Compound, Functional, Remark, Effective work function (EWF) [eV]
Tl₃Nb–amorphous HfO₂ interface, ML-r2SCAN, a learned potential made the glass; this method failed a lab check, 3.87
largely disordered Y–amorphous Al₂O₃ interface, ML-r2SCAN, a learned potential made the glass; this method failed a lab check, 3.30
Re₃W–amorphous Al₂O₃ interface, ML-r2SCAN, a learned potential made the glass; this method failed a lab check, 4.21
Nb₃Bi–amorphous HfO₂ interface, ML-r2SCAN, a learned potential made the glass; this method failed a lab check, 3.97